Values estimated by a neural network:

[ML-r2SCAN] 64.9PbO-30.4TiO₂-4.7Y₂O₃ glass (mol%) (remark: a learned potential made the glass): static dielectric constant = 22.0
[ML-r2SCAN] 73HfO₂-21.2SiO₂-5.8La₂O₃ glass (mol%) (remark: a learned potential made the glass): static dielectric constant = 15.9
[ML-r2SCAN] amorphous Ge90Y10 oxynitride with 37% N (remark: a learned potential made the glass): static dielectric constant = 10.4
[ML-r2SCAN] Si₃₄O₂₄Ba₃₁H₁₁ glass (ρ = 2.275 g/cm³) (remark: a learned potential made the glass): static dielectric constant = 14.6